Output of a DFT surrogate for materials that may not exist (not first-principles results)

When CdAg2SnSe3O (#1) is calculated with ML-r2SCAN and r2SCAN+rVV10, the high-frequency dielectric constant ε_∞ is 7.84.
We ran ML-r2SCAN on a neutral Mn monovacancy in Mn9Au2 (#55) (Mn-rich conditions) and found that its defect formation enthalpy ΔH_f is 1.12 eV.